Predictions of a model fitted to DFT for possibly hypothetical materials

* orthorhombic TiRu₆Zn₆ (space group Immm): ML-r²SCAN largest local spin moment inside an integration sphere 0.7 Bohr magnetons
* La2MnAuGe4 (space group Amm2): ML-r²SCAN largest local spin moment inside an integration sphere 3.7 Bohr magnetons
* tetragonal Sr₃Ti₃Ga₈Co₁₈W₃ (space group I4̄m2): ML-r²SCAN largest local spin moment inside an integration sphere 1.4 Bohr magnetons
* tetragonal Ti₆NiCo (space group I4/mmm): ML-r²SCAN largest local spin moment inside an integration sphere 1.2 Bohr magnetons
* triclinic Ti₂CoNiIr (space group P1): ML-r²SCAN largest local spin moment inside an integration sphere 1.3 Bohr magnetons
* monoclinic Sr₂CoPoO₆ (space group C2/m): ML-r2SCAN+U largest local spin moment inside an integration sphere 2.7 Bohr magnetons
* triclinic KCa₂U₂F₁₇ (space group P1̄): ML-r²SCAN largest local spin moment inside an integration sphere 0.8 Bohr magnetons
* rhombohedral Li₆RuF₁₂ (space group R3̄): ML-r²SCAN largest local spin moment inside an integration sphere 1.2 Bohr magnetons
* monoclinic Ca₂MnSn₂O₈ (space group C2/m): ML-r2SCAN+U largest local spin moment inside an integration sphere 2.7 Bohr magnetons
* tetragonal HoCo₄B₄ (space group P4₂/nmc): ML-r²SCAN (remark: 4f moments left out) largest local spin moment inside an integration sphere 0.8 Bohr magnetons
* tetragonal PtCuO₃ (space group P4mm): ML-r2SCAN+U largest local spin moment inside an integration sphere 0.6 Bohr magnetons
* hexagonal Mn₄FeAuN₂ (space group P6̄m2): ML-r²SCAN largest local spin moment inside an integration sphere 3.3 Bohr magnetons